Surrogate-model predictions

With ML-r²SCAN+rVV10, we obtain for the YB₂(101̄1)/ZnGeN₂(010) interface (remark: this method failed a lab check: work of separation) a separation work of 2.77 J m⁻².

Calculations on the MnBi(101̄0)/PtGe₂(101) interface with ML-r²SCAN+rVV10 yield a separation work of 1.5 J m⁻².

With ML-r²SCAN+rVV10, we obtain for the TiB₂(101̄2)/Cu(111) interface a separation work of 3.29 J m⁻².

Calculations on the RuB₂(100)/SrMg₂N₂(0001) interface with ML-r²SCAN+rVV10 (remark: this method failed a lab check: work of separation) yield a separation work of 2.42 J m⁻².

Calculations on P63mc ZnO(10-10) on Cmcm InBr(010) with ML-r²SCAN+rVV10 yield a separation work of 0.74 J m⁻².

With ML-r²SCAN+rVV10, we obtain for Pm-3m Ti3InN(100) on Pm-3m ThRh3(111) a separation work of 3.71 J m⁻².

Calculations on Pm-3n V3Sb(110) on P4/mmm TiAl(101) with ML-r²SCAN+rVV10 yield a separation work of 4.24 J m⁻².

With ML-r²SCAN+rVV10, we obtain for the cubic ZnS(110)/Ag₂MoO₄(110) interface a separation work of 0.9 J m⁻².

Calculations on the Rb₂S(110)/GaP(110) interface with ML-r²SCAN+rVV10 yield a separation work of 0.71 J m⁻².

Calculations on the Ag(111)/CsS(011) interface with ML-r²SCAN+rVV10 (remark: this method failed a lab check: work of separation) yield a separation work of 0.36 J m⁻².

With ML-r²SCAN+rVV10, we obtain for the La₂O₂Te(102)/ZnSb(100) interface a separation work of 0.37 J m⁻².

With ML-r²SCAN+rVV10, we obtain for the Co₂Al₉(001)/Dy(0001) interface a separation work of 2.96 J m⁻².

Calculations on the LaRhO₃(100)/CaF₂(110) interface with ML-r²SCAN+rVV10 yield a separation work of 1.23 J m⁻².

With ML-r²SCAN+rVV10, we obtain for the InP(110)/BaSiF₆(112̄0) interface a separation work of 0.24 J m⁻².

Calculations on the TaB(111)/BaMg₂As₂(101̄1) interface with ML-r²SCAN+rVV10 (remark: this method failed a lab check: work of separation) yield a separation work of 1.7 J m⁻².

Calculations on the Co₂FeAl(100)/Sb₂S₃(101) interface with ML-r²SCAN+rVV10 (remark: this method failed a lab check: work of separation) yield a separation work of 2.72 J m⁻².

With ML-r²SCAN+rVV10, we obtain for the Mo₃Ga(100)/Nb₂Se(001) interface a separation work of 2.25 J m⁻².

With ML-r²SCAN+rVV10, we obtain for the Th(110)/trigonal SiO₂(101̄0) interface (remark: this method failed a lab check: work of separation) a separation work of 2.88 J m⁻².

With ML-r²SCAN+rVV10, we obtain for Cmcm TaB(001) on C2/m Hf2Te(001) a separation work of 2.36 J m⁻².

Calculations on the BeS(100)/SiO₂(001) (P4₁2₁2) interface with ML-r²SCAN+rVV10 yield a separation work of 2.94 J m⁻².

Calculations on P4/nmm CuMnAs(100) on Pnma MoO3(100) with ML-r²SCAN+rVV10 (remark: this method failed a lab check: work of separation) yield a separation work of 1.38 J m⁻².

Calculations on the CoGe(001)/MoSi₂(001) interface with ML-r²SCAN+rVV10 yield a separation work of 3.71 J m⁻².

Calculations on Li-terminated LiAlO₂(101) with a TiN(001) overlayer with ML-r²SCAN+rVV10 (remark: this method failed a lab check: a work of adhesion's change between two substrates) yield an ideal work of separation (W_sep) of 0.72 J m⁻².

With ML-r²SCAN+rVV10, we obtain for Pm-3m HoTl(110) on F-43m ScAuSn(110) (remark: this method failed a lab check: work of separation) a separation work of 2.21 J m⁻².

With ML-r²SCAN+rVV10, we obtain for the Gd₂BiO₂(101)/Ca(110) interface a separation work of 1.76 J m⁻².

With ML-r²SCAN+rVV10, we obtain for the Nb₃Al₂C(100)/BaTe₂(112) interface (remark: this method failed a lab check: work of separation) a separation work of 1.84 J m⁻².

With ML-r²SCAN+rVV10, we obtain for the Ti₂C(111)/InSe(0001) (P6̄m2) interface (remark: this method failed a lab check: work of separation) a separation work of 2.68 J m⁻².

Calculations on the NbSb₂(201̄)/Os(0001) interface with ML-r²SCAN+rVV10 yield a separation work of 2.9 J m⁻².

With ML-r²SCAN+rVV10, we obtain for the Cu(111)/Ti₃O(101̄1) interface a separation work of 3.37 J m⁻².

Calculations on the Pd₃Sn(110)/CuS₂(100) interface with ML-r²SCAN+rVV10 yield a separation work of 1.74 J m⁻².

With ML-r²SCAN+rVV10, we obtain for the TaN(112̄0) (P6̄m2)/YCu₅(101̄0) interface a separation work of 3.8 J m⁻².

With ML-r²SCAN+rVV10, we obtain for the TiRu(110)/Ir₄Si₅(001) interface a separation work of 3.97 J m⁻².